Values estimated by a neural network for materials that may not exist (not calculations):

TlBi₃O₆ (space group C2/m) by ML-hybrid DFT (HSE06) → predicted lowest direct bandgap including spin-orbit interaction 2.67 eV
Ba₂RhTaO₆ (space group Fm-3m) by ML-hybrid DFT (HSE06) → predicted lowest direct bandgap including spin-orbit interaction 3.06 eV
O₁₂H₈CdI₂N₂ (space group C2/c) by ML-hybrid DFT (HSE06) → predicted lowest direct bandgap including spin-orbit interaction 4.69 eV
RbBiP₂Se₆ (space group Immm) by ML-r2SCAN+rVV10 → predicted lowest direct bandgap including spin-orbit interaction 1.44 eV
Sr₂TmTaO₆ (space group P2₁) by ML-DFT (r2SCAN) (remark: 4f levels left out) → predicted lowest direct bandgap including spin-orbit interaction 4.44 eV
Sn₃TeS₃O₆ (space group Cm) by ML-r2SCAN+rVV10 → predicted lowest direct bandgap including spin-orbit interaction 1.49 eV
Be₂SnSiAs₄ (space group I-42m) by ML-DFT (r2SCAN) → predicted lowest direct bandgap including spin-orbit interaction 0.89 eV
CaLaMnNbO₆ (space group Pc) by ML-DFT (r2SCAN) → predicted lowest direct bandgap including spin-orbit interaction 2.02 eV
AgBiCuSbS₄ (space group Pmn2₁) by ML-GW (G0W0@r2SCAN) → predicted lowest direct bandgap including spin-orbit interaction 1.04 eV
K₃YBiSbS₆ (space group C2/m) by ML-hybrid DFT (HSE06) → predicted lowest direct bandgap including spin-orbit interaction 2.24 eV
Ca₂ZnS₂F₂ (space group P-4m2) by ML-DFT (r2SCAN) → predicted lowest direct bandgap including spin-orbit interaction 3.22 eV
ZnGaAlTe₂Se₂ (space group C2) by ML-hybrid DFT (HSE06) → predicted lowest direct bandgap including spin-orbit interaction 2.06 eV
Hg3Ga3S10 (space group P-1) by ML-DFT (r2SCAN) → predicted lowest direct bandgap including spin-orbit interaction 1.59 eV
Ir₂SnI₂Cl₂ (space group C2/m) by ML-r2SCAN+rVV10 → predicted lowest direct bandgap including spin-orbit interaction 1.20 eV
benitoite-type BaTiGe₃O₉ by ML-GW (G0W0@r2SCAN) → predicted lowest direct bandgap including spin-orbit interaction 6.00 eV
CaTh(AsO₄)₂ (space group C2/m) by ML-DFT (r2SCAN) → predicted lowest direct bandgap including spin-orbit interaction 4.73 eV
Na2Ga2S3 (space group P21/c) by ML-r2SCAN+rVV10 → predicted lowest direct bandgap including spin-orbit interaction 2.67 eV
ordered Ca₃As₀.₅P₁.₅ (space group C2) by ML-r2SCAN+rVV10 → predicted lowest direct bandgap including spin-orbit interaction 1.64 eV
Cs₁₅NbAl₂Si₆Te₁₀ (space group P-1) by ML-hybrid DFT (HSE06) → predicted lowest direct bandgap including spin-orbit interaction 1.94 eV
CsRbTa₂Cl₄F₈ (space group P4₂/mcm) by ML-hybrid DFT (HSE06) → predicted lowest direct bandgap including spin-orbit interaction 5.72 eV
RbLiHfSeS₂ (space group Cm) by ML-hybrid DFT (HSE06) → predicted lowest direct bandgap including spin-orbit interaction 2.31 eV
Ra₂GePoO₆ (space group Fm-3m) by ML-hybrid DFT (HSE06) → predicted lowest direct bandgap including spin-orbit interaction 2.79 eV
In8Sn4TeSe3 (space group P-1) by ML-r2SCAN+rVV10 → predicted lowest direct bandgap including spin-orbit interaction 0.26 eV
CaHfF₆ (space group R-3m) by ML-DFT (r2SCAN) → predicted lowest direct bandgap including spin-orbit interaction 7.83 eV